Surrogate-model predictions

Formula & Functional & Interfacial work of separation [J/m^2] \\
\hline
tetragonal Ni$_{3}$P(101) on top of tetragonal IrO$_{2}$(100) & ML-estimated r2SCAN+rVV10 & 2.55 \\